These calculated values have been blurred a little, so none is exact.

Using approximate HSE06, we find that the binding energy (energy released on pairing) for neutral defects for a Cu_Ga-Ga_As pair in zinc blende gallium arsenide (No. 216) (remark: Cu_Ga–Ga_As can rearrange into a lower defect) is 1.32 eV.
Here the migration energy in the (0 0 1) plane for migration of the zinc interstitial in tin monoxide (No. 129, tetragonal, q=0) is given by approximate r2SCAN as 0.21 eV.
The short answer is that the approximate r2SCAN diffusivity activation energy EA for Cr migration by the vacancy mechanism in Al (Fm-3m, fcc, on Al's site, paired with a vacancy of Al) (remark: The lowest form has the vacancy as far from the guest as the definition allows, so they may repel, and be kept together only by the definition) is 1.9 eV.
The approximate r2SCAN (Ansatz, on VASP's structure, k points: 4, spin orbit: False) data give the energy of segregation from the bulk for the As-for-Si substitution at plane 2, site 4 (4-fold coordinated by Si) in a-Pt0.50Si0.50-on-Si contact sample 2 as -1.16 eV.
Question: For vacancy-mediated vanadium diffusion on the tungsten sublattice in tungsten (No. 229, bcc), what is the energy of the highest-lying transition state in which the impurity atom moves in approximate r2SCAN? Answer: about 1.6 eV.
The short answer is that the approximate r2SCAN formation energy of a vacancy for V_Ni-mediated In_Ni diffusion in nickel (No. 225, fcc) is 1.53 eV.
Note on a substitutional B impurity (Ga or In site) at the In0.5Ga0.5P/GaAs(001) interface (1.56×10¹⁴ per cm²): ΔE vs. main interface site (Ga site, In0.5Ga0.5P atomic layer 1) with approximate r2SCAN is 0.05 eV.
With exchange and correlation described by approximate HSE06, the binding energy (energy released on pairing) for neutral defects for a Fe_Ga-Si_Ga pair in wurtzite gallium nitride (No. 186) is about 1.08 eV.
For a C_O-Si_Ga pair in monoclinic gallium oxide, the approximate HSE06 transition level ε(0/+) measured from the VBM is about 2.9 eV.
The short answer is that the approximate HSE06 with spin–orbit coupling barrier height for electrons going from the first layer to the second layer for In0.5625Al0.4375P/AlAs0.75P0.25 on GaAs(001) is about -0.31 eV.
System: Al migration by the vacancy mechanism in Ru (P63/mmc, hcp, on Ru's site, paired with a vacancy of Ru); functional: approximate r2SCAN; binding energy of the solute-vacancy pair (positive when bound): about 0.2 eV.
